Estimates for ideal, clean interfaces

Task: estimate the surrogate r2SCAN+rVV10 result for B$_6$O(01-12) (R-3m) with a NiGe(001) (Pnma) overlayer (remark: this method failed a lab check: work of separation).
Answer: work of separation 2.56 J/m²

Task: estimate the surrogate r2SCAN+rVV10 result for Cu$_3$Sn(100) (Pmmn) with a Ti(0001) (P6$_3$/mmc) overlayer.
Answer: work of separation 3.59 J/m²

Task: estimate the surrogate r2SCAN+rVV10 result for Nb$_3$Au(111) (Pm-3n) with an YIr$_2$(100) (Fd-3m) overlayer.
Answer: work of separation 4.55 J/m²

Q: What does surrogate r2SCAN+rVV10 give for Li(111) (Im-3m) with an YCu$_5$(0001) (P6/mmm) overlayer?
A: The work of separation is 2.33 J/m².

Q: What does surrogate r2SCAN+rVV10 give for Pm-3m KZnF3(100) on Fm-3m PbF2(110)?
A: The work of separation is 0.84 J/m².

Task: estimate the surrogate r2SCAN+rVV10 result for Pt(111) (Fm-3m) with a Ti$_2$InN(0001) (P6$_3$/mmc) overlayer.
Answer: work of separation 6.2 J/m²

Task: estimate the surrogate r2SCAN+rVV10 result for Ru(0001) (P6$_3$/mmc) with a PrMg$_2$(111) (Fd-3m) overlayer.
Answer: work of separation 3.57 J/m²

Q: What does surrogate r2SCAN+rVV10 give for Ni$_2$In$_3$(01-11) (P-3m1) with a LaMg(100) (Pm-3m) overlayer?
A: The work of separation is 2.28 J/m².